Q: What does ML-r²SCAN give for the (11-1) surface of OsP4 (space group P21/c) (from the bulk band edges)?
A: The ionization energy is 5.3 eV.

Q: What does ML-r²SCAN with HSE06's shift give for a-HfScON (30.6 at.% Hf, 6.3 at.% Sc, 48 at.% O and 15.1 at.% N) (remark: a learned potential made the glass; this method failed a lab check)?
A: The estimated Tauc gap is 3.8 eV.

Q: What does ML-r²SCAN+D3 give for amorphous As45Si41Se14 (remark: a learned potential made the glass)?
A: The formation energy is -0.1 eV/atom.

Q: What does ML-r²SCAN+rVV10 give for the (01-3) surface of Hf2Te4Mo4IrPt (space group P1)?
A: The work function is 4.3 eV.